Estimated by a model fitted to DFT

film of tetragonal TiAl3(112) on fcc Cu(111) by ML-predicted r2SCAN+rVV10 → interface separation energy 3.19 J/m2
film of cubic NiMnSb(100) on cubic RhSi(100) by ML-predicted r2SCAN+rVV10 → interface separation energy 2.91 J/m2
film of tetragonal NbRu(111) on hexagonal BN(0001) by ML-predicted r2SCAN+rVV10 (remark: this method failed a lab check: work of separation) → interface separation energy 0.68 J/m2
film of cubic AcH2(110) on skutterudite IrAs3(110) by ML-predicted r2SCAN+rVV10 (remark: this method failed a lab check: work of separation) → interface separation energy 2.34 J/m2